A fitted model's guesses:

ML-r²SCAN+rVV10 run on NbNOF6 in R3 finished: shear modulus = 9.5 GPa